Machine-learning estimates, not calculations

Q: What does ML-estimated r2SCAN+rVV10 give for a niobium phosphide (101) (I4$_1$md)/yttrium dihydride (111) (Fm$\bar{3}$m) junction?
A: The work per unit area to separate the interface into two free surfaces is 2.57 J/m2.

Task: estimate the ML-estimated r2SCAN+rVV10 result for a Mo$_5$Ge$_3$ (110) (I4/mcm)/tantalum (110) (Im$\bar{3}$m) junction.
Answer: work per unit area to separate the interface into two free surfaces 4.45 J/m2

Task: estimate the ML-estimated r2SCAN+rVV10 result for a Mo$_3$Ge (110) (Pm$\bar{3}$n)/beryllium telluride (110) (F$\bar{4}$3m) junction (remark: this method failed a lab check: work of separation).
Answer: work per unit area to separate the interface into two free surfaces 2.13 J/m2

Task: estimate the ML-estimated r2SCAN+rVV10 result for Pm-3m VRh3(110) on R-3c InF3(10-14) (remark: this method failed a lab check: work of separation).
Answer: work per unit area to separate the interface into two free surfaces 2.28 J/m2

Task: estimate the ML-estimated r2SCAN+rVV10 result for Fm-3m NbN(100) on Pm-3m HfRu(110).
Answer: work per unit area to separate the interface into two free surfaces 3.29 J/m2

Q: What does ML-estimated r2SCAN+rVV10 give for a LaZn (111) (Pm$\bar{3}$m)/ZrRu (100) (Pm$\bar{3}$m) junction?
A: The work per unit area to separate the interface into two free surfaces is 3.85 J/m2.

Q: What does ML-estimated r2SCAN+rVV10 give for a ThNi$_2$ (10$\bar{1}$1) (P6/mmm)/tantalum disilicide (10$\bar{1}$0) (P6$_4$22) junction?
A: The work per unit area to separate the interface into two free surfaces is 3.64 J/m2.

Q: What does ML-estimated r2SCAN+rVV10 give for an Ir$_4$Si$_5$ (001) (P2$_1$/m)/palladium monotelluride (10$\bar{1}$0) (P6$_3$/mmc) junction?
A: The work per unit area to separate the interface into two free surfaces is 2.03 J/m2.

Task: estimate the ML-estimated r2SCAN+rVV10 result for C2/c SrGeO3(11-1) on Fm-3m PrN(100).
Answer: work per unit area to separate the interface into two free surfaces 0.66 J/m2

Task: estimate the ML-estimated r2SCAN+rVV10 result for Pm-3m NbIr3(111) on Fm-3m Na2O(110) (remark: this method failed a lab check: work of separation).
Answer: work per unit area to separate the interface into two free surfaces 1.56 J/m2

Task: estimate the ML-estimated r2SCAN+rVV10 result for a Cu$_3$VS$_4$ (110) (P$\bar{4}$3m)/yttrium orthoaluminate (100) (Pnma) junction.
Answer: work per unit area to separate the interface into two free surfaces 1.13 J/m2

Task: estimate the ML-estimated r2SCAN+rVV10 result for a CoPt (001) (P4/mmm)/strontium orthotitanate (001) (I4/mmm) junction (remark: this method failed a lab check: work of separation).
Answer: work per unit area to separate the interface into two free surfaces 0.72 J/m2

Task: estimate the ML-estimated r2SCAN+rVV10 result for a carbon (0001) (P6$_3$/mmc)/PtCoO$_2$ (0001) (R$\bar{3}$m) junction.
Answer: work per unit area to separate the interface into two free surfaces 1.44 J/m2

Q: What does ML-estimated r2SCAN+rVV10 give for an iron (100) (Im$\bar{3}$m)/BaAg$_5$ (0001) (P6/mmm) junction?
A: The work per unit area to separate the interface into two free surfaces is 2.02 J/m2.

Q: What does ML-estimated r2SCAN+rVV10 give for a BaNb$_7$O$_9$ (001) (P4/mmm)/PdHg (101) (P4/mmm) junction?
A: The work per unit area to separate the interface into two free surfaces is 1.06 J/m2.

Task: estimate the ML-estimated r2SCAN+rVV10 result for a Mo$_3$Ge (110) (Pm$\bar{3}$n)/cesium lead bromide (110) (Pm$\bar{3}$m) junction (remark: this method failed a lab check: work of separation).
Answer: work per unit area to separate the interface into two free surfaces 1.62 J/m2

Q: What does ML-estimated r2SCAN+rVV10 give for P6/mmm LaCu2(10-11) on I4/mmm NbGa3(112)?
A: The work per unit area to separate the interface into two free surfaces is 2.56 J/m2.

Q: What does ML-estimated r2SCAN+rVV10 give for a tantalum disulfide (0001) (P6$_3$/mmc)/vanadium diboride (10$\bar{1}$2) (P6/mmm) junction?
A: The work per unit area to separate the interface into two free surfaces is 1.84 J/m2.

Task: estimate the ML-estimated r2SCAN+rVV10 result for Fm-3m Cu(111) on Fm-3m Rb2PtCl6(111) (remark: this method failed a lab check: work of separation).
Answer: work per unit area to separate the interface into two free surfaces 0.84 J/m2

Task: estimate the ML-estimated r2SCAN+rVV10 result for a rhenium (10$\bar{1}$0) (P6$_3$/mmc)/nickel disilicide (110) (Fm$\bar{3}$m) junction.
Answer: work per unit area to separate the interface into two free surfaces 4.32 J/m2

Task: estimate the ML-estimated r2SCAN+rVV10 result for a SrGa$_4$ (112) (I4/mmm)/ruthenium diselenide (100) (Pa$\bar{3}$) junction (remark: this method failed a lab check: work of separation).
Answer: work per unit area to separate the interface into two free surfaces 1.41 J/m2

Task: estimate the ML-estimated r2SCAN+rVV10 result for a germanium telluride (110) (Fm$\bar{3}$m)/Ba$_3$W$_2$O$_9$ (01$\bar{1}$2) (R$\bar{3}$c) junction.
Answer: work per unit area to separate the interface into two free surfaces 0.5 J/m2

Task: estimate the ML-estimated r2SCAN+rVV10 result for a TaNi$_2$ (001) (I4/mmm)/lithium telluride (111) (Fm$\bar{3}$m) junction (remark: this method failed a lab check: work of separation).
Answer: work per unit area to separate the interface into two free surfaces 1.22 J/m2

Q: What does ML-estimated r2SCAN+rVV10 give for Fm-3m SrS(100) on P-3m1 Hf2N2S(0001)?
A: The work per unit area to separate the interface into two free surfaces is 0.68 J/m2.